Machine-learning estimates, not calculations

estimated r²SCAN+rVV10 predicts that P3̄m1 SrZn₂As₂(0001) covered by I4₁/a BaMoO₄(101) has a work of separation of 0.58 J/m². estimated r²SCAN+rVV10 predicts that I4/mmm Ba₂SnO₄(001) covered by Pm3̄m FeRh(110) (remark: this method failed a lab check: work of separation) has a work of separation of 1.23 J/m².